Surrogate-model predictions

1. wurtzite GaN, complex formed by Ag at the Ga position and Cu in an interstitial position: estimated DFT-HSE06 (remark: shallow levels aren't counted) transition level above valence band (0/-1) 1.7 eV
2. 4H-SiC, complex formed by Fe at the C position and H in an interstitial position: surrogate DFT-HSE06 binding energy (positive if they attract) (Fe_C(0) + H_i(+1) → Fe_C–H_i(+1)) 1.41 eV
3. monoclinic HfO₂ (space group P2₁/c), complex formed by Mg at the Hf position and Cr in an interstitial position: ML-predicted DFT-HSE06 binding energy (positive if they attract) (between neutral defects) 5.87 eV